Approximate values from a learned model for known or invented materials (not calculations)

- RhPdMgGa (F-43m): ML-DFT (r2SCAN) shear modulus of elasticity 46.8 GPa
- orthorhombic Sr$_2$Zn$_3$Ni (Pmmn, No. 59): ML-DFT (r2SCAN) shear modulus of elasticity 16.0 GPa
- BaAgAuSe2 (Cmme): ML-r²SCAN+rVV10 shear modulus of elasticity 15.3 GPa
- monoclinic Mg$_5$NiO$_6$ (C2/m, No. 12): ML-DFT (r2SCAN) shear modulus of elasticity 130 GPa
- triclinic Sr$_9$ZrSnPt$_4$ (P1, No. 1): ML-DFT (r2SCAN) shear modulus of elasticity 14.7 GPa
- Mn2CuGa4 (I4/mmm): ML-DFT (r2SCAN) shear modulus of elasticity 50 GPa
- tetragonal Mg$_4$Al$_{12}$Cu$_2$Pd$_3$ (I4/mmm, No. 139): ML-DFT (r2SCAN) shear modulus of elasticity 46.4 GPa
- rhombohedral SrNiCr$_2$O$_8$ (R$\bar{3}$, No. 148): ML-r²SCAN+U shear modulus of elasticity 35.8 GPa